Surrogate-model predictions

formula; method; remark; work of separation [J/m²]
NiO (100)/orthorhombic CsPbBr3 (010) junction; estimated r2SCAN+rVV10; -; 0.56
P4/nmm HfSiS(001) on P63/mmc Re(0001); estimated r2SCAN+rVV10; -; 1.94
Mn5Ge3 (10-10)/InGaSb2 (100) [zincblende (110)] junction; estimated r2SCAN+rVV10; this method failed a lab check: work of separation; 1.32
SrGa4 (112)/InAs (100) junction; estimated r2SCAN+rVV10; this method failed a lab check: work of separation; 1.58